Properties predicted by machine learning for real and hypothetical materials (not first-principles results):

| compound | symmetry | method | K [GPa] |
|---|---|---|---|
| Ca₁₂MgPd₅ intermetallic | Immm | ML-r²SCAN | 31 |
| strontium nitride (Sr₈N₅) | C2/m | ML-r2SCAN+rVV10 | 38 |
| Hf4PdC3 | R-3m | ML-r²SCAN | 202 |
| YMn₂Bi₂ intermetallic | I4/mmm | ML-r²SCAN | 51 |
| lanthanum cobalt nickel arsenide (LaCoNiAs₂) | I4̄m2 | ML-r2SCAN+rVV10 | 99 |
| Y₂Zn intermetallic | Pnma | ML-r²SCAN | 55 |
| barium tin phosphide (Ba₄SnP) | C2/c | ML-r²SCAN | 17 |
| Co₂Pd₆Zn intermetallic | C2/m | ML-r²SCAN | 171 |
| LaMg₂Pt₃ intermetallic | P3̄m1 | ML-r²SCAN | 95 |
| Ga36PN35 | P3m1 | ML-r²SCAN | 197 |
| Sc₂AgBi₂As₄Au | P4̄m2 | ML-r2SCAN+rVV10 | 74 |
| magnesium cobalt scandium oxide (Mg₂CoScO₆) | C2/m | ML-r2SCAN+U | 160 |
| Ba4LaN5 | P4/mmm | ML-r²SCAN | 59 |
| Sc₂TeO₆ | P4₂/mnm | ML-r²SCAN | 189 |
| Ag₂Be(CO₃)₂ | C2/m | ML-r²SCAN | 56 |
| GeTe₃ | P1 | ML-r2SCAN+rVV10 | 18 |
| NiPd₃ intermetallic | Cmmm | ML-r²SCAN | 182 |
| ThTi4Co4GeN2 | Immm | ML-r²SCAN | 186 |
| Hf2ZrZn | P4/mmm | ML-r²SCAN | 105 |
| Ca₃Mg₂Al₇ intermetallic | R3̄m | ML-r²SCAN | 57 |
| C₂H₇O₂N₃ | P1̄ | ML-r2SCAN+rVV10 | 18 |
| Mo₄Rh₅ intermetallic | I4/mmm | ML-r²SCAN | 291 |
| V₃Mn₂Ni intermetallic | P4̄m2 | ML-r²SCAN | 117 |
| Ba4YIn5 | P4/mmm | ML-r²SCAN | 30 |
| LaGdGa₂Al intermetallic | I4̄m2 | ML-r²SCAN | 67 |
| OMo₆ | R3̄m | ML-r²SCAN | 270 |
| calcium cobalt fluoride (CaCoF₄) | I4₁/a | ML-r2SCAN+U | 86 |
| ScNiCuZr intermetallic | Pm | ML-r²SCAN | 118 |
| erbium zinc telluride (Er₇Zn₂Te₂) | Imm2 | ML-r²SCAN | 62 |
| barium niobium tungsten oxide (Ba₂Nb₃WO₁₂) | R3̄m | ML-r2SCAN+U | 106 |
| Ti₆Ga₂Ge₄C₃ | C2/c | ML-r²SCAN | 140 |
| BiV3S9 | C2/c | ML-r²SCAN | 22 |